At the ML-DFT (r2SCAN) level, SrHgGeS4 (space group Pnn2) shows a high-frequency dielectric constant of 5.59.
According to ML-hybrid DFT (HSE06), Mn₂Fe(CN)₆ (space group P3̄1m, #162) has a high-frequency dielectric constant of 3.46.
At the ML-DFT-PBEsol level, SrLa₄Ti₄O₁₅ (space group P3̄c1, #165) shows a high-frequency dielectric constant of 6.23.
At the ML-hybrid DFT (HSE06) level, Cs9CrCo3F24 (space group P-1) shows a high-frequency dielectric constant of 2.30.
At the ML-hybrid DFT (HSE06) level, La₃O₂F₅ (space group P2/c, #13) shows a high-frequency dielectric constant of 2.90.
According to ML-hybrid DFT (HSE06), Zr3TeO8 (space group P2/c) has a high-frequency dielectric constant of 4.64.
According to ML-DFT (r2SCAN), scheelite CaWO₄ has a high-frequency dielectric constant of 3.59.
According to ML-DFT (r2SCAN), Zr₂ON₂ (space group I4/mmm, #139) has a high-frequency dielectric constant of 5.37.